ML-r²SCAN predicts that tetragonal LaNiSi$_{3}$ [I4mm] has a cohesive energy of 5.15 eV atom⁻¹.

ML-r2SCAN+U predicts that tetragonal Sr$_{2}$Pb$_{2}$GdCu$_{3}$O$_{8}$ [P4/mmm] has a maximum integrated spin magnetization within an atomic sphere of 6.88 μ_B.

ML-r²SCAN predicts that triclinic Zn$_{4}$Ga$_{3}$Al$_{4}$ [P1] has a cohesive energy E$_{c}$ including the spin-orbit interaction of 2.52 eV atom⁻¹.

ML-r²SCAN gives Pt3Au [Pm-3m] a Debye temperature from the mean phonon frequency of 211 K.